Estimated by a model fitted to DFT

The Mn-H pair (Mn_i–H_i) in diamond (C) was studied in estimated HSE06, where its binding energy (positive if they attract) (Fermi level at mid-gap) equals 2.88 eV. The Zn-S pair (Zn_Al–S_O) in alpha-Al2O3 (R-3c) was studied in ML-estimated HSE06, where its binding energy (positive if they attract) (between neutral defects) equals 1.69 eV. The P-As pair (P_Ge–As_Ge) in rutile GeO2 was studied in estimated HSE06, where its binding energy (positive if they attract) (Fermi level at mid-gap) equals -0.25 eV. The S-Ag pair (S_P–Ag_Ga) in GaP was studied in estimated HSE06, where its binding energy (positive if they attract) (between neutral defects) equals 2.76 eV. Within surrogate HSE06, the Zr-Sc pair (Zr_Al–Sc_Al) in AlN is found to have a binding energy (positive if they attract) (between neutral defects) of 0.35 eV. The O-Na pair (O_i–Na_i) in α-quartz SiO2 (P3221) was studied in estimated HSE06, where its binding energy (positive if they attract) (Na_i(+1) + O_i(0) → Na_i–O_i(+1)) equals 0.22 eV. Cd on Hf's site next to In on Zr's site in HfZrO4 (Pc) (an ordered alloy) was studied in surrogate HSE06, where its binding energy (positive if they attract) (between neutral defects) equals 0.59 eV. Pt on Si's site next to interstitial Cu in diamond cubic Si (Fd-3m) was studied in surrogate HSE06, where its binding energy (positive if they attract) (Pt_Si(0) + Cu_i(+1) → Pt_Si–Cu_i(+1)) equals 0.49 eV. The Te-Mg pair (Te_O–Mg_Hf) in m-HfO2 was studied in ML-HSE06, where its binding energy (positive if they attract) (Mg_Hf(0) + Te_O(+6) → Mg_Hf–Te_O(+6)) equals 3.78 eV. The vacancy-Se pair (V_Al–Se_O) in rhombohedral LaAlO3 (R-3c) was studied in estimated HSE06, where its binding energy (positive if they attract) (between neutral defects) equals 4.07 eV. The Ge-Ba pair (Ge_Zr–Ba_Zr) in monoclinic ZrO2 (P21/c) was studied in surrogate HSE06, where its binding energy (positive if they attract) (Fermi level at the host's own trapped hole's level) equals 0.84 eV. The O-W pair (O_i–W_Si) in 4H-SiC was studied in estimated HSE06, where its binding energy (positive if they attract) (W_Si(0) + O_i(0) → W_Si–O_i(0)) equals 1.25 eV.